None of the values below was calculated or measured; each is a machine-learned estimate of what the named method would yield. Some random noise has been added.

For reference, the surrogate HSE06 binding energy (positive if they attract) (between neutral defects) for the Mo–Pd complex (MoSi–PdSi) in diamond cubic Si is about 0.8 eV.
The surrogate HSE06 functional places the complex binding energy (neutral pair from neutral constituents, > 0 is attractive) for the La–Te complex (LaGe–TeGe) in Ge (germanium) at about 2.1 eV.
Density functional theory with surrogate HSE06 puts the trap binding energy (last interstitial only, all species neutral, positive if trapped) for the vacancy-dopant cluster N2V in diamond cubic Si with interstitial tantalum attached at 2.39 eV.
The table lists the surrogate HSE06 interstitial binding energy (relative to the existing neutral cluster and a distant neutral interstitial, positive if bound) for a single silver interstitial attached to a dopant-vacancy complex of composition AsV in Si-I as 4.3 eV.
As for a nearest-neighbor Pd_Ge–In_Ge pair in zincblende Si0.5Ge0.5 (ordered alloy), the pair binding energy (energy cost of separating the pair) for neutral pair from neutral constituents with surrogate HSE06 comes out at 0.7 eV.
The short answer is that the surrogate HSE06 binding energy (positive if they attract) (between neutral defects) for Mn on Ge's site next to Ru on Ge's site in diamond-cubic Ge (Fd-3m) is 1.3 eV.
The surrogate HSE06 binding energy of the added interstitial for the complex formed when an extra copper atom between lattice sites joins a dopant-vacancy complex of composition GaV in diamond-cubic germanium (Fd-3m) (remark: all defects neutral) is about 3.1 eV.
Going by surrogate HSE06, the binding energy (positive if they attract) (between neutral defects) for a substitutional Mg atom next to a substitutional S atom (Mg_Si–S_Si) in diamond cubic silicon (Fd-3m) should be 3.0 eV.
For the total binding energy (energy released on assembling the neutral cluster from isolated neutral defects) of a vacancy whose nearest neighbours include three Sn in diamond cubic Si, surrogate HSE06 yields about 2.24 eV.
We consider the complex formed when a single gold interstitial joins a monovacancy with three Sb substituted in its first shell in Si (remark: all defects neutral), for which the surrogate HSE06 incremental interstitial binding energy is 3.7 eV.
Surrogate HSE06 predicts the interstitial trapping energy (energy before capture minus energy after, neutral charge states throughout) for the complex formed when an interstitial silver atom joins a dopant-vacancy complex of composition As2V in diamond cubic silicon to be about 4.1 eV.
For a system consisting of the Mn_{i}-Au_{Ge} complex in zincblende SiGe (ordered arrangement of the alloy atoms), the surrogate HSE06 complex binding energy for neutral defects (positive = bound) is 1.3 eV.
Next is S_{Ge}–Pt_{i} in diamond-cubic Ge, where surrogate HSE06 puts the pair binding energy for neutral defects (energy released on pairing) at about 1.3 eV.
In the surrogate HSE06 description of a dopant-vacancy complex of composition C2V in Si-I with an extra niobium atom between lattice sites attached, the interstitial trapping energy (energy before capture minus energy after, neutral charge states throughout) is about 3.7 eV.
Applied to Au on Si's site next to Ba on Si's site in diamond cubic Si (Fd-3m), surrogate HSE06 gives the binding energy for neutral pair from neutral constituents (energy released on pairing) as 1.8 eV.
The binding energy E_b for neutral defects (> 0 is attractive) for the Mnᵢ–Wᵢ pair in Ge, according to surrogate HSE06, is 1.7 eV.
Property: Eb for neutral pair from neutral constituents (positive means attraction); system: Cr on Ge's site next to interstitial N in diamond-cubic Ge (Fd-3m); surrogate HSE06 value: 2.8 eV.
According to surrogate HSE06, the pairing energy (neutral defects, energy cost of separating the pair) for Pt on Si's site next to S on Si's site in diamond cubic Si (Fd-3m) equals about 1.8 eV.
